Predictions of a model fitted to DFT for known or invented materials

crystal  space group  method  CBM effective mass [mₑ]
K4TeO4  No. 2  ML-r²SCAN+U  1.74